Rough figures, taken from calculations and perturbed at random

{"formula": "bulk 2H-MoS2", "case": "Mo vacancy and P substituting for S on neighbouring sites", "xc": "approximate HSE06", "remark": "P_S–v_Mo(-3) may not be converged; P_S–v_Mo can rearrange into a lower defect", "ε(-2/-3) measured down from the conduction band edge [eV]": -0.1}